1. Zn<sub>2</sub>TiON<sub>2</sub> (Cmc2<sub>1</sub>): ML-r²SCAN binding energy E<sub>pol</sub> of a hole polaron 131 meV
2. K<sub>4</sub>WF<sub>7</sub> (C2/m): ML-r2SCAN+U shifted to the HSE06 gap estimated absorption onset relative to the band gap 2.603 eV
3. Ce(111) coating on Pt<sub>2</sub>Si(100) (ThH2 type): ML-r2SCAN+rVV10 interface distance d<sub>int</sub> 2.25 angstrom
4. Ca<sub>5</sub>Mg<sub>4</sub>Au (P4/mmm): ML-r²SCAN imaginary part of the interband dielectric function at 3 eV 5.26